amorphous S17Ga10Te73
functional: ML-DFT (r2SCAN)
remark: a learned potential made the glass
static relative permittivity: 31.3

interface between a-Y0.6Ca0.4O1.3 and Si
functional: ML-r²SCAN with hybrid band edges
remark: a learned potential made the glass; this method failed a lab check
electron injection barrier: 1.45 eV

amorphous Al62Sn38 oxide
functional: ML-r²SCAN+rVV10
remark: a learned potential made the glass
mass density (ρ): 4.81 g/cc

junction between BaHf0.5Ti0.5O3 and SrSnO3, strained to BaSn0.5Ti0.5O3 (001)
functional: an ML model of a dielectric-dependent hybrid + SOC
remark: this method failed a lab check
CBM of SrSnO3 relative to BaHf0.5Ti0.5O3: -0.61 eV

In16HgGe7Se32(210) in No. 215
functional: ML-DFT (r2SCAN)
specific surface energy: 0.23 J m-2

amorphous La61Zr29Hf10 oxynitride with 19% N
functional: ML-r²SCAN with HSE06's shift
remark: a learned potential made the glass; this method failed a lab check
predicted band gap energy by the Tauc method: 3.55 eV

MgNi2F6 in P-31m
functional: ML-r²SCAN+U
shear modulus: 51 GPa

Ti4Cs2Te3Se17 in No. 5
functional: ML-hybrid DFT (HSE06)
predicted band gap: 1.46 eV

GeS4 in No. 15
functional: ML-r²SCAN+rVV10
electron effective mass m*: 0.94 mₑ

Ir2BaC2 in No. 70
functional: ML-r²SCAN, quasi-harmonic to first order
direction-averaged linear expansion coefficient α_L(300 K) computed with the r2SCAN functional: 6.6 ×10⁻⁶ K⁻¹

TeO2 in Ima2, (011) surface, from the bulk band edges
functional: ML-DFT (r2SCAN)
VBM depth below vacuum: 6.45 eV

BaSi6 contact on AlGaN2(0001)
functional: ML-r²SCAN with HSE06 band edges
remark: this method failed a lab check
n-type Schottky barrier height: 0.49 eV

film of cubic ZnTe(110) on cubic Gd2Ti2O7(110)
functional: ML-r²SCAN+rVV10 with HSE06 band edges
remark: 4f levels left out
VBM of ZnTe relative to Gd2Ti2O7: 2.74 eV

Re7U4Si6 in No. 229
functional: ML-PBEsol + SOC
ρ(300 K): 98 μΩ-cm

Dy4B4O11F2 in No. 15
functional: ML-hybrid DFT (HSE06)
remark: 4f levels left out
predicted band gap: 7.39 eV

Ni2Y3B2N3(105) in No. 139
functional: ML-DFT (r2SCAN)
specific surface energy: 1.63 J m-2